Surrogate-model predictions

* HfZrO4 in Pc, W replacing a Hf atom beside substitutional In on the Zr sublattice, an ordered alloy: ML-HSE06 (remark: shallow levels aren't counted) location of ε(0/-1) above the valence band edge 3.66 eV
* α-quartz O2Si in P3_221, complex formed by a vanadium interstitial defect and Hf at the Si position: ML-hybrid DFT (HSE06) (remark: shallow levels aren't counted) (+/0) CTL above the VBM 5.27 eV
* bixbyite In2O3 in Ia-3, V_In vacancy next to a missing In atom: surrogate HSE06 (remark: shallow levels aren't counted) position of the 0/-1 level above the VBM 1.97 eV
* 2H-WS2 in P63/mmc, complex of an extra, interstitial N atom and a Na_i interstitial: ML-estimated HSE06 (remark: shallow levels aren't counted) transition level above valence band (+1/0) 0.28 eV
* zinc-blende AlAs in F-43m, Cl on As's site next to K on Al's site: ML-HSE06 (remark: shallow levels aren't counted) E(0/-1) − E_VBM 1.97 eV
* 4H-SiC, Al_Si substitution next to Zn at a Si site: estimated HSE06 (remark: shallow levels aren't counted) -2/-3 charge-state transition energy above the VBM 1.69 eV
* baddeleyite (ZrO2), Ba on Zr's site next to Ti on Zr's site: surrogate HSE06 (remark: shallow levels aren't counted) transition level above valence band (-2/-3) 4.38 eV
* 2H-WSe2, Cl_Se-La_W pair: ML-estimated HSE06 (remark: shallow levels aren't counted) energy of the 0/-1 transition above the valence band top 0.62 eV
* monoclinic HfO2 in P21/c, Y_Hf-Mn_i complex: ML-HSE06 (remark: shallow levels aren't counted) transition level above valence band (-1/-2) 4.66 eV
* wurtzite GaN in P63mc, C_Ga-Cl_N complex: ML-predicted HSE06 (remark: shallow levels aren't counted) ε(+1/0) − E_V 3.06 eV
* corundum (Al2O3), nearest-neighbour pair of substitutional B on the Al site and the Fe-on-Al substitution: ML-HSE06 (remark: shallow levels aren't counted) transition level above valence band (0/-1) 4.18 eV
* zinc-blende GaAs in F-43m, C on Ga's site next to N on As's site: surrogate HSE06 (remark: shallow levels aren't counted) +1/0 level, VBM-referenced 0.81 eV
* β-Si3N4, Hf substituting for Si and one In atom in place of a host Si atom side by side: ML-estimated HSE06 (remark: shallow levels aren't counted) -1/-2 charge-state transition energy above the VBM 5.13 eV
* zinc-blende GaP, vacancy of P next to interstitial F: ML-HSE06 (remark: shallow levels aren't counted) thermodynamic charge transition level (0/-2) from the valence band 1.64 eV
* zinc-blende CdTe, nearest-neighbour configuration of a vacancy on the Te sublattice and a single Si atom replacing Cd: surrogate HSE06 (remark: shallow levels aren't counted) (+2/0) level measured from the valence band maximum 1.14 eV
* InGaZnO4 in P2/m, vacant gallium site beside a Be_In substitution, an ordered alloy: estimated HSE06 (remark: shallow levels aren't counted) -3/-4 charge-state transition energy above the VBM 2.27 eV